# Neural-network predictions for materials that may not exist (not first-principles results)

Compound  Symmetry  System  Method  Remark  Result
AgBe₂GaS₄  Pmn2₁, orthorhombic  -  ML-r²SCAN+rVV10  -  bulk modulus B0 85 GPa
Ti₂GaC (101̄0) grown on TbNiSb (110)  -  -  ML-r²SCAN+rVV10  this method failed a lab check  work of separation per unit area 1.88 J/m^2
La3Rh2Ga  Cmcm  -  ML-r²SCAN  -  shear modulus 14.9 GPa
amorphous Nb91Al9 oxide  -  -  ML-r²SCAN  a learned potential made the glass  ε(0) 21.5
RuIrCuSi  C2/m, monoclinic  -  ML-r²SCAN, quasi-harmonic to first order  -  mean linear thermal expansion coefficient at room temperature from r2SCAN 8.2 10⁻⁶/K
MgPd–a-Al₂O₃ interface  -  -  ML-r²SCAN  a learned potential made the glass; this method failed a lab check  eWF 3.70 eV
ZnAl₂O₄ (001) covered by Au (001)  -  -  ML-r²SCAN+rVV10 with HSE06 band edges  -  n-type Schottky barrier 2.98 eV
Y₂O₂Se (yttrium oxyselenide)  P3̄m1, trigonal  strontium at the yttrium position (SrY)  an ML model of the study of a defect (r²SCAN, against HSE06's band edges)  further charges may be stable  energy of formation of the defect with the Fermi energy at the gap centre, in the growth limit that favours it -0.05 eV
a-P₀.₆₅Hf₀.₃₅O₂.₃₂₅  -  -  ML-r²SCAN+rVV10  a learned potential made the glass  volumetric mass density 4.35 g/cm3
Rb₃Y₅In₅Ga₃Cl₂₄  C2/m, monoclinic  -  ML-r²SCAN+rVV10  -  effective hole mass 3.9 m_0
In₀.₃₇₅Al₀.₁₈₇₅Ga₀.₄₃₇₅As/GaAs₁₋ₓSbₓ (x = 0.625) interface on GaSb(001)  -  -  ML-HSE06+SOC  this method failed a lab check  conduction band offset Ec(GaAs₀.₃₇₅Sb₀.₆₂₅) − Ec(In₀.₃₇₅Al₀.₁₈₇₅Ga₀.₄₃₇₅As) 0.21 eV
Bi₂Se₃ (bismuth triselenide)  Pnma, orthorhombic  hafnium at the bismuth position (HfBi)  ML-HSE  further charges may be stable  acceptor ionization energy (−1/0) 1.48 eV